Rough figures, taken from calculations and perturbed at random.

Approximate HSE06 puts the E$_{mig}$ for 3D diffusion for migration of the Ge interstitial in cubic ZnSe (No. 216, zinc-blende, q=+2) at 0.9 eV.
Approximate HSE06 puts the E$_m$ in the (0 0 1) plane for vacancy-mediated N diffusion on the Si sublattice in hexagonal SiC (No. 186, 4H, q=-2, unpaired electrons: 1) at about 5.83 eV.
Q: What is the approximate r2SCAN E$_m$ in the (0 0 1) plane for vacancy-mediated Cl diffusion on the S sublattice in hexagonal MoS$_2$ (No. 194, bulk 2H, q=+1) (remark: In r2SCAN, at the highest saddle, a mostly empty level lies below the host's valence edge, so the defect may not quite hold this charge there)? A: 3.3 eV.
[approximate HSE06] The migration energy barrier along the [1 0 1] direction for migration of the As interstitial in monoclinic HfO$_2$ (No. 14, monoclinic, q=+3) is about 3.31 eV.
For the E$_m$ in the (0 0 1) plane of migration of the vanadium interstitial in hexagonal MoS$_2$ (No. 194, bulk 2H, q=+2, unpaired electrons: 3) (remark: r2SCAN's barrier changed by -0.14 eV from the smaller supercell to the larger, so it may not be converged in the cell's size), approximate r2SCAN yields 1.10 eV.
Estimated E$_m$ in the (0 0 1) plane for Ni migration by the vacancy mechanism in ZnO (P63mc, wurtzite, on Zn's site, paired with a vacancy of Zn, charge -2, unpaired electrons: 2) (approximate r2SCAN): about 1.55 eV.
With exchange and correlation described by approximate HSE06, the E$_{mig}$ for 3D diffusion for migration of the Au interstitial in cubic CdTe (No. 216, zinc-blende, q=+1) is 0.8 eV.
Approximate r2SCAN predicts the E$_{mig}$ for 3D diffusion for vacancy-mediated Ge diffusion on the Al sublattice in cubic AlAs (No. 216, zinc-blende, q=-2) to be about 1.96 eV.
What does approximate r2SCAN give for the E$_{mig}$ for 3D diffusion of vacancy-mediated Ti diffusion on the Cu sublattice in cubic Cu (No. 225, fcc)? 1.1 eV.
Note that the approximate HSE06 migration energy barrier along the [0 0 1] direction for migration of the Fe interstitial in orthorhombic Si$_2$N$_2$O (No. 36, orthorhombic, q=0, unpaired electrons: 2) is about 0.7 eV.
With exchange and correlation described by approximate HSE06, the migration energy barrier along the [0 0 1] direction for migration of the Mn interstitial in tetragonal ZrSiO$_4$ (No. 141, zircon-type, q=+3, unpaired electrons: 4) is 1.2 eV.
In approximate HSE06, the E$_{mig}$ for 3D diffusion associated with migration of the Br interstitial in cubic GaSb (No. 216, zinc-blende, q=-1) (remark: In r2SCAN, at the highest saddle, a mostly filled level lies 0.26 eV above the host's conduction edge, so with that method's gap the defect may not hold this charge there) is about 0.4 eV.
Approximate r2SCAN E$_{mig}$ for 3D diffusion for Zn migration by the interstitial mechanism in Cu2O (Pn-3m, cuprite, charge +2) (remark: In r2SCAN a form with the displaced host atom further from the guest, or the host further rearranged, lies up to 0.1 eV below the lowest compact form; The lowest form's or the saddle's largest moves, in the smaller cell and then in HSE06, add up to over 0.8 Å, so HSE06's value is less sure): about 0.14 eV.
For a system consisting of C migration by the interstitial mechanism in LaAlO3 (R-3c, rhombohedral, charge -2), the approximate r2SCAN E$_{mig}$ for 3D diffusion is 1.99 eV.
Note that the approximate r2SCAN E$_m$ in the (0 0 1) plane for Hf migration by the vacancy mechanism in GaN (P63mc, wurtzite, on Ga's site, paired with a vacancy of Ga, charge -2) is about 2.55 eV.
Result for Ru migration by the interstitial mechanism in GaP (F-43m, zinc-blende, charge 0, unpaired electrons: 2), approximate HSE06 level, E$_{mig}$ for 3D diffusion: about 1.36 eV.
Method: approximate HSE06; property: E$_m$ in the (0 0 1) plane; structure: La migration by the interstitial mechanism in MoS2 (P63/mmc, bulk 2H, charge +3) (remark: r2SCAN's barrier changed by -0.38 eV from the smaller supercell to the larger, so it may not be converged in the cell's size); value: about 1.83 eV.
Using approximate r2SCAN, we find that the E$_m$ in the (0 0 1) plane for migration of the Al interstitial in tetragonal ZrO$_2$ (No. 137, tetragonal, q=+3) (remark: 1 of the search's elastic bands or relaxations gave no result, which could hide a lower path; The r2SCAN search in 96 sites also met a path whose top is at only about 2.1 eV) is about 3.48 eV.
